Task: estimate the ML-r2SCAN meta-GGA result for VPd8In2 in C2/m.
Answer: shear modulus 48.6 GPa